Estimated by a model fitted to DFT

crystal & theory & remark & work of separation [J/m^2] \\
\hline
Pd$_3$S (001) [Cmcm]/PbF$_2$ (110) [Fm$\bar{3}$m] interface & ML-predicted r2SCAN+rVV10 & this method failed a lab check: work of separation & 0.95 \\
MoTe$_2$ (0001) [P6$_3$/mmc]/InGaSb$_2$ (100) [P$\bar{4}$m2] [zincblende (110)] interface & ML-predicted r2SCAN+rVV10 & - & 0.26 \\